Machine-learning estimates, not calculations

[ML-estimated r2SCAN+rVV10] Cmcm SnSe(010) on P4/nmm PbClF(001): work of separation = 0.33 J/m²